Estimates, from a fitted model

# ML-estimated enthalpy of formation [eV/at.]; ML-estimated bulk modulus K [GPa]; ML-estimated thermal conductivity [W/(m K)]; ML-estimated Debye temperature [K]
Rb14Fe4Se13 = -1.15 17.3 0.98 149
HfNb = -0.07 127 18.3 164
K5Ge3 = -0.23 17.1 0.83 190
Sm0.85Y0.15I3 = -1.61 18.2 0.499 129
K7Pr2TaO9 = -2.53 56 1.18 309
BeCdIn10K2S18 = -0.88 41.3 1.40 228
La5Rh4 = -0.69 62 6.4 168
Rb2WI6 (#225) = -0.86 12.8 0.63 99.5
AlIr3 = -0.47 300 21.9 316
Cr3Cd2O8 = -1.92 164 3.65 423
K2WBr2Cl16 = -0.78 9.2 0.73 140
BiS0.1Se0.9I = -0.36 23.2 0.59 128
AgAs3 = 0.03 53 1.25 226
Gd(HS)3 (#176) = -1.01 35.9 1.76 280
Cs4AlTi2F15 = -3.54 28.3 1.15 246
Ag8SiSe6 = -0.23 48.0 0.247 151
AlP3 = -0.39 77 7.1 467
Sr2Pr2Mg10O15 = -3.14 128 2.80 587
Si2Sb6Se13 = -0.32 28.6 0.67 177
CsNO2 (cesium nitrite) = -0.99 16.0 1.20 155
Rb4CaBr6 (#167) = -2.15 14.6 0.75 144
NCl3 (trichloramine) (#148) = 0.09 6.8 1.58 160
EuS3 = -1.37 46.3 2.49 251